{"formula": "AgDyO2(10-17)", "sg": "R-3m", "xc": "ML-r2SCAN", "surface energy [J/m²]": 1.01}